Estimated by a model fitted to DFT

## LiOH(001) covered by Zr₃Al₃C₅(0001)
ML-estimated r2SCAN+rVV10 results
remark: this method failed a lab check: work of separation
work of separation: 0.8 J/m²

## ThSe₂(001) covered by WSi₂(101)
ML-estimated r2SCAN+rVV10 results
remark: this method failed a lab check: work of separation
work of separation: 1.3 J/m²

## TiRe(100) covered by LaZn₅(11-21)
ML-estimated r2SCAN+rVV10 results
work of separation: 3.8 J/m²

## Rb₂Se₃(110) covered by NbP(103)
ML-estimated r2SCAN+rVV10 results
remark: this method failed a lab check: work of separation
work of separation: 0.8 J/m²

## Pm-3m LuPd(110) on Pm-3m KMgH3(110)
ML-estimated r2SCAN+rVV10 results
remark: this method failed a lab check: work of separation
work of separation: 1.2 J/m²

## P3221 SiO2(01-11) on R-3c GaF3(10-14)
ML-estimated r2SCAN+rVV10 results
work of separation: 1.7 J/m²

## P-3m1 MgBr2(0001) on P3121 GaAsO4(0001)
ML-estimated r2SCAN+rVV10 results
work of separation: 0.3 J/m²

## BaO(100) covered by Li(110)
ML-estimated r2SCAN+rVV10 results
remark: this method failed a lab check: work of separation
work of separation: 0.7 J/m²

## CsF(110) covered by Pt(100)
ML-estimated r2SCAN+rVV10 results
remark: this method failed a lab check: work of separation
work of separation: 0.6 J/m²

## TiAlN₂(001) [rock salt (100)] covered by HfSi₂(010)
ML-estimated r2SCAN+rVV10 results
work of separation: 2.5 J/m²

## Ti(0001) on top of Mo-terminated Mo₂B(001)
ML-estimated r2SCAN+rVV10 results
remark: this method has passed no lab check, and failed one on pairs that react
work of separation: 5.2 J/m²

## SrTiO₃(110) covered by KLuS₂(10-14)
ML-estimated r2SCAN+rVV10 results
work of separation: 0.8 J/m²

## Nb₃Pt(111) covered by AcH₂(111)
ML-estimated r2SCAN+rVV10 results
work of separation: 2.8 J/m²

## BaNbO₃(100) covered by TaS₂(0001)
ML-estimated r2SCAN+rVV10 results
work of separation: 1.9 J/m²

## BaSb₂O₆(10-12) covered by Cu₂ZnSnS₄(001)
ML-estimated r2SCAN+rVV10 results
work of separation: 1.1 J/m²

## CaF₂(111) covered by TbHg(111)
ML-estimated r2SCAN+rVV10 results
remark: this method failed a lab check: work of separation
work of separation: 0.6 J/m²